| formula | space group | case | theory | remark | result |
|---|---|---|---|---|---|
| K2GeTeO6 (112) surface | C2/c, monoclinic | - | ML-r2SCAN+rVV10 | - | valence band maximum below the vacuum level 5.8 eV |
| Ir (111)/CaWO4 (112) (scheelite type) stack | - | - | ML-r2SCAN+rVV10 | this method failed a lab check | work of separation W_sep 0.8 J/m2 |
| monolayer MoSi2N4 on PdBi2 | - | - | ML-r2SCAN+rVV10 | - | unrelaxed W_sep 0.3 J/m2 |
| Pd3Y gate on amorphous HfO2 | - | - | ML-r2SCAN | a learned potential made the glass | rigid work of separation 2.4 J/m2 |
| La4C3 (100) surface | I-43d, cubic | from the bulk band edges | ML-HSE06 | - | valence band maximum below the vacuum level 2.6 eV |
| KMoP2O8 | C2/m, monoclinic | - | ML-r2SCAN+U, with HSE06's ε∞ | - | static εr 10 |
| Si4PdRh4Au3 (111) surface | Pmmm, orthorhombic | - | ML-RPBE | - | RPBE ΔE_ads(*N) 0.7 eV |
| La3CuSiS7 | P63 | - | ML-rev-vdW-DF2 | - | predicted bandgap energy 1.6 eV |
| ZrNdK3P2S10 (01-1) surface | P-1, triclinic | - | ML-r2SCAN+rVV10 | - | γ_surf 0.3 J/m2 |
| SrLaON | P4/mmm | - | ML-HSE06 | - | predicted bandgap energy 1.1 eV |
| δ-NbN (100) deposited on monoclinic AsS2 (100) | - | - | ML-r2SCAN+rVV10 | this method failed a lab check | work of separation W_sep 1.3 J/m2 |
| SrGe3O7 | P2_1/m, monoclinic | - | ML-HSE06 | - | heat of formation -2.0 eV/atom |
| Nb2SnS6 | C2/c, monoclinic | sulfur diffusion via vacancies, ion charge: -2, path: the easiest | ML-r2SCAN on a learned potential's paths | - | migration energy 0.8 eV |
| 1L-WSi2N4 supported on TaS2 | - | - | ML-r2SCAN+rVV10 | - | unrelaxed W_sep 0.3 J/m2 |
| a-SiO2/a-HfO2 (oxide layer: 50% C + 50% Li) | - | - | ML-r2SCAN | a learned potential made the glass; this method failed a lab check; the HfO2 is largely crystalline | Vth shift -0.94 V |
| AlBaSiON glass (33.1 at.% Al, 7.8 at.% Ba, 5.1 at.% Si, 27 at.% O and 27 at.% N) | - | - | ML-r2SCAN+rVV10 | a learned potential made the glass | ρ 3.7 g cm⁻³ |